| formula | space group | system | theory | remark | result |
|---|---|---|---|---|---|
| ZnMn3Ra3B9O22 | R-3, #148 | - | ML-r2SCAN+U | without LO-TO splitting | highest zone-center phonon frequency 1421 cm⁻¹ |
| Nb | - | dilute Co solute | ML-r2SCAN meta-GGA | - | heat of solution from its element 0.3 eV |
| amorphous Ga–Si–Te–Se (6 at.% Ga, 6 at.% Si, 61 at.% Te and 27 at.% Se) | - | - | an ML model of a learned potential | - | density 5.1 g/cm³ |
| InZr2ScC | P4/mmm, #123 | - | ML-r2SCAN meta-GGA | - | formation energy -0.7 eV per atom |
| NaCl(100) (Fm-3m) grown on Bi2Al4O9(100) (Pbam), fit 2 | - | - | ML-r2SCAN+rVV10 | this method failed a lab check | work of separation 0.2 J/m² |
| amorphous Mo–Zr (68 at.% Mo and 32 at.% Zr) | - | - | ML-r2SCAN meta-GGA | a learned potential made the glass | formation energy 0.2 eV/atom |
| amorphous GeSbTe (atomic ratio Ge:Sb:Te = 20:10:70) | - | - | ML-r2SCAN+rVV10 | a learned potential made the glass | density 5.6 g/cm³ |
| amorphous Hf94Si6 oxynitride with 55% N | - | - | ML-r2SCAN meta-GGA | a learned potential made the glass | static dielectric constant 24 |
| AgMg2InTe4 | I-42m | Mn on In's site | ML-r2SCAN+rVV10 with HSE06 band edges | further charges may be stable | transition level above valence band (0/-1) 0.6 eV |
| RhPd(201) surface | Cmmm, #65 | - | ML-r2SCAN meta-GGA | - | work function 5.1 eV |
| crystalline Lu3ScC4/HfO2 | - | - | ML-r2SCAN meta-GGA | a learned potential made the glass | unrelaxed work of separation 3.7 J/m² |
| Y2LaBa3S6 | C2/m, #12 | - | ML-r2SCAN+rVV10 | - | formation energy -2.4 eV per atom |